| Formula | Space group | Theory | Remark | Result |
|---|---|---|---|---|
| interface between a-In0.9Er0.1O1.45 and GaN | - | ML-r2SCAN with hybrid band edges | a learned potential made the glass; this method failed a lab check; 4f levels left out | conduction-band offset (In0.9Er0.1O1.45 minus GaN) -1.51 eV |
| Rb2WCl4F2 | C2/m, no. 12 | ML-r2SCAN+U+rVV10 | - | effective mass of a hole (m*h) 10.3 m0 |